Machine-learning estimates, not calculations

calcium chloride (110) [Pnnm] covered by beryllium silicon nitride (100) [Pna2_1] by ML-estimated r²SCAN+rVV10 => work of separation 1.17 J m-2
SrMg(110) [Pm-3m] covered by niobium phosphide (101) [I4_1md] by ML-estimated r²SCAN+rVV10 => work of separation 2.54 J m-2
FeCo(110) [Pm-3m] covered by Cu3Al(021) [Pmmn] by ML-estimated r²SCAN+rVV10 => work of separation 3.48 J m-2
ZrIr3(100) [Pm-3m] covered by lanthanum dihydride (110) [Fm-3m] by ML-estimated r²SCAN+rVV10 => work of separation 2.94 J m-2
P63mc KSnAs(10-10) on P4/nmm LaOF(001) by ML-estimated r²SCAN+rVV10 => work of separation 0.73 J m-2
SrZn2P2(10-11) [P-3m1] covered by dinickel boride (101) [I4/mcm] by ML-estimated r²SCAN+rVV10 (remark: this method failed a lab check: work of separation) => work of separation 2.19 J m-2
LaZn5(10-10) [P6/mmm] covered by SrMg(100) [Pm-3m] by ML-estimated r²SCAN+rVV10 => work of separation 2.13 J m-2
CoGa3(100) [P4_2/mnm] covered by tungsten carbide (10-10) [P-6m2] by ML-estimated r²SCAN+rVV10 => work of separation 3 J m-2
PtSn(10-10) [P6_3/mmc] covered by PdCoO2(01-12) [R-3m] by ML-estimated r²SCAN+rVV10 => work of separation 1.42 J m-2
Pm-3m NdCd(100) on Fm-3m VN(100) by ML-estimated r²SCAN+rVV10 => work of separation 2.2 J m-2
molybdenum digermanide (001) [Pnma] covered by thorium(111) [Fm-3m] by ML-estimated r²SCAN+rVV10 => work of separation 3.64 J m-2
rubidium trisulfide (010) [Cmc2_1] covered by carbon(100) [Fd-3m] by ML-estimated r²SCAN+rVV10 => work of separation 2.77 J m-2
tribarium silicate (112) [I4/mcm] covered by potassium auride oxide (110) [Pm-3m] by ML-estimated r²SCAN+rVV10 => work of separation 1.24 J m-2
ruthenium dioxide (100) [P4_2/mnm] covered by zirconium(0001) [P6_3/mmc] by ML-estimated r²SCAN+rVV10 => work of separation 6.49 J m-2
Sr2Sn(001) [Pnma] covered by SrTiN2(001) [P4/nmm] by ML-estimated r²SCAN+rVV10 => work of separation 0.56 J m-2
TlErS2(0001) [R-3m] covered by bismuth(0001) [R-3m] by ML-estimated r²SCAN+rVV10 (remark: this method failed a lab check: work of separation) => work of separation 0.25 J m-2
P63/mmc Be(0001) on P4/nmm SmSF(001) by ML-estimated r²SCAN+rVV10 (remark: this method failed a lab check: work of separation) => work of separation 1.12 J m-2
cesium(110) [Im-3m] covered by Nb3Au(110) [Pm-3n] by ML-estimated r²SCAN+rVV10 => work of separation 0.99 J m-2
sodium selenide (111) [Fm-3m] covered by bismuth ruthenate (111) [Fd-3m] by ML-estimated r²SCAN+rVV10 (remark: this method failed a lab check: work of separation) => work of separation 0.67 J m-2
LaZn5(0001) [P6/mmm] covered by Bi4Se3(0001) [R-3m] by ML-estimated r²SCAN+rVV10 => work of separation 1.29 J m-2
yttrium oxyfluoride (0001) [R-3m] covered by YGa2(0001) [P6/mmm] by ML-estimated r²SCAN+rVV10 (remark: this method failed a lab check: work of separation) => work of separation 0.83 J m-2
palladium disulfide (001) [Pbca] covered by PtCoO2(0001) [R-3m] by ML-estimated r²SCAN+rVV10 (remark: this method failed a lab check: work of separation) => work of separation 3.03 J m-2
niobium disilicide (0001) [P6_222] covered by titanium ditelluride (0001) [P-3m1] by ML-estimated r²SCAN+rVV10 => work of separation 0.99 J m-2
Pnnm RuSb2(010) on R-3m CuInO2(01-12) by ML-estimated r²SCAN+rVV10 => work of separation 1.27 J m-2
iron(II,III) oxide (100) [Fd-3m] covered by Ti3InN(100) [Pm-3m] by ML-estimated r²SCAN+rVV10 => work of separation 4.41 J m-2
indium bismuthide (001) [P4/nmm] covered by titanium monoboride (001) [Pnma] by ML-estimated r²SCAN+rVV10 => work of separation 2.04 J m-2
potassium iodide (110) [Fm-3m] covered by KNdTe2(10-14) [R-3m] by ML-estimated r²SCAN+rVV10 => work of separation 0.3 J m-2
Nb3B4(101) [Immm] covered by Hf5Al3N(10-11) [P6_3/mcm] by ML-estimated r²SCAN+rVV10 => work of separation 4.46 J m-2
bismuth indate (010) [Pna2_1] covered by lithium oxide (111) [Fm-3m] by ML-estimated r²SCAN+rVV10 => work of separation 0.68 J m-2
Nb3B4(001) [Immm] covered by Nb5Se4(110) [I4/m] by ML-estimated r²SCAN+rVV10 => work of separation 2.7 J m-2
Cmcm CaAg(010) on P21/c Ba2Bi2O5(100) by ML-estimated r²SCAN+rVV10 (remark: this method failed a lab check: work of separation) => work of separation 1.15 J m-2
cobalt(10-10) [P6_3/mmc] covered by Y4C5(100) [Pbam] by ML-estimated r²SCAN+rVV10 => work of separation 2.29 J m-2